Estimated by a model fitted to DFT

| formula | theory | interface separation energy [J/m²] |
|---|---|---|
| P6/mmm TiB2(0001) on Pa-3 PdSb2(111) | estimated r2SCAN+rVV10 | 3.52 |
| Rb3AuO(110) with a ZnF2(100) overlayer | estimated r2SCAN+rVV10 | 0.62 |